Rough figures, taken from calculations and perturbed at random

Formula	Symmetry	Case	Method	Remark	Result
beta-gallium oxide	-	Cl-Hf pair (Cl_O–Hf_Ga)	approximate DFT-HSE06	-	complex binding energy (positive means attraction) for Fermi level at the conduction band minimum -0.87 eV
m-hafnium oxide	-	Nb-Y pair (Nb_Hf–Y_Hf)	approximate DFT-HSE06	-	complex binding energy (positive means attraction) for Nb_Hf^{+} + Y_Hf^{0} -> (Nb_Hf-Y_Hf)^{+} 0.02 eV
HfZrO4	Pc	Y on Hf's site, an ordered alloy	approximate DFT-HSE06	the host may rearrange around Y_Hf(+1)	ε(+/0) − Ev 0.31 eV
β-silicon nitride	-	Hf-O pair (Hf_Si–O_N)	approximate DFT-HSE06	the host may rearrange around O_N(0)	complex binding energy (positive means attraction) for neutral defects 0.57 eV
4H-SiC	P63mc	O on C's site next to a vacancy of C	approximate DFT-HSE06	-	complex binding energy (positive means attraction) for neutral defects 3.01 eV
monoclinic zirconia	-	C-Si pair (C_O–Si_Zr)	approximate DFT-HSE06	the host may rearrange around C_O–Si_Zr(+6); C_O–Si_Zr(+6) may not be converged	ε(6+/4+) − Ev 1.88 eV
α-quartz SiO2	P3221	Zr on Si's site next to interstitial O	approximate DFT-HSE06	-	ε(-/2-) − Ev 4.39 eV
α-Al2O3	R-3c	Y on Al's site next to Zr on Al's site	approximate DFT-HSE06	-	complex binding energy (positive means attraction) for Y_Al^{0} + Zr_Al^{+} -> (Y_Al-Zr_Al)^{+} 0.31 eV
wurtzite gallium nitride	#186	C-Fe pair (C_Ga–Fe_Ga)	approximate DFT-HSE06	-	complex binding energy (positive means attraction) for neutral defects 1.23 eV